Estimates for ideal, clean interfaces

ML-r2SCAN+rVV10 predicts that the orthorhombic PtGe2 (101)/tetragonal Ni3P (110) interface has a work of separation of 2.26 J/m².
ML-r2SCAN+rVV10 gives the trigonal IrGe4 (0001)/orthorhombic NbB (010) interface a work of separation of 4.06 J/m².
ML-r2SCAN+rVV10 gives the hexagonal NbN (10-12)/bct In (101) interface a work of separation of 2.58 J/m².
ML-r2SCAN+rVV10 gives the cubic Ir (110)/tetragonal Sm2O2Te (103) interface (remark: this method failed a lab check: work of separation) a work of separation of 2.17 J/m².